Estimated by a model fitted to DFT

estimated r2SCAN+rVV10 run on film of Ag(100) on RbNdS2(10-11) (remark: this method failed a lab check: work of separation) finished: work of interfacial separation = 0.5 J/m²
estimated r2SCAN+rVV10 run on Pm-3m TiIr3(100) on Cmc21 Sr2Nb2O7(010) (remark: this method failed a lab check: work of separation) finished: work of interfacial separation = 1.62 J/m²